Estimates, from a fitted model

Columns: ML-estimated thermal conductivity [W/(m K)]; ML-estimated Debye temperature [kelvin]; ML-estimated bulk modulus [GPa]; ML-estimated highest Raman-active frequency [cm⁻¹]
NdYSb | 7.2 242 64 173
Tb3Fe0.1Ga1.2Al0.4S7 | 1.4 290 72 428
GaMo₃As₆P | 4.3 409 138 405
Mg₃P₀.₂Sb₁.₈ | 1.5 241 41.0 277
Tl₃PIr₃Se₉ | 1.0 148 36.5 375
Pb₀.₉₈Sn₀.₀₂Br₂ | 0.46 110 23.4 149
Cs₃Sb₂Br₆Cl₃ | 0.31 135 13.8 258
Y6MnTe2 | 1.6 233 59 191
Nd2Co12P7 | 3.3 465 178 438
LaAsP₂S | 2.0 307 63 439
Ta₂Fe₂SiO₁₀ | 3.7 484 174 993
BaH₆WO₇ | 1.3 267 31.5 2861
Ge₀.₁₅Hg₀.₈₅Se | 0.46 145 45.0 244
Pb0.9Sr0.1O | 1.5 173 29.1 492
Co₈RuSe₈ | 2.8 300 86 285
Ho₃VO₇ | 1.4 419 143 842